RbPrSe$_{4}$ [P4/nbm] by ML-r²SCAN+rVV10 shifted to the HSE06 gap -> efficiency of an ideal solar cell 0.5 μm thick by direct absorption 7 %
ZrTlGa$_{3}$Bi$_{2}$O$_{11}$ [P2$_{1}$/c] by ML-DFT-r2SCAN -> mean longitudinal polar phonon 53 meV
SrBi$_{2}$Nb$_{2}$O$_{9}$ [P1], neutral vacant O site (Va$_{\mathrm{O}}$) by ML-DFT-r2SCAN -> change of the net moment by a vacancy 0.00 μB
Cs3SiH7 [P4/mbm] by ML-DFT-r2SCAN -> hole mass (in the ab plane) 1.4 m_e
Sc$_{2}$ZnIn$_{3}$ [Cmmm] by ML-DFT-r2SCAN -> interband ε2 (5 eV) 10
InTiF$_{6}$ [Immm] by ML-r²SCAN+U -> hole density of states mass 10 m_e
LaPrMgPb [F-43m] by ML-DFT-r2SCAN -> reflectance (633 nm) 54 %
hexagonal Co (10$\bar{1}$0) deposited on delafossite PtCoO$_{2}$ (11$\bar{2}$0) by ML-r²SCAN+rVV10 -> contact potential -0.1 eV
LaNiCuIn$_{2}$ [P4/nmm] by ML-DFT-r2SCAN -> interband ε2 (3 eV) 9
Sc12Nb3W10C5 [C2/m] by ML-DFT-r2SCAN -> isochoric specific heat at 298 K 0.24 J/(g K)
CsZn2Si6HO15 [P-1] by ML-DFT-r2SCAN -> vibrational free energy (50 K) 100 meV/atom
Co$_{2}$Th$_{3}$O$_{10}$ [C2/c] by ML-r²SCAN+U -> mean field temperature 36 K
La$_{3}$YW$_{6}$O$_{24}$ [P1] by ML-DFT-HSE06 -> density 6.5 g/cm³
Nb2Rh5Al [Amm2] by ML-DFT-r2SCAN -> elastic constant (C33) 397 GPa
Hf$_{2}$Cr$_{4}$Sn$_{3}$W$_{3}$ [C2/c] by ML-DFT-r2SCAN -> largest spin moment within a sphere 2.3 μB
glassy Ge$_{27}$Se$_{62}$Te$_{11}$ by ML-r²SCAN+rVV10 (remark: a learned potential made the glass) -> mean coordination 3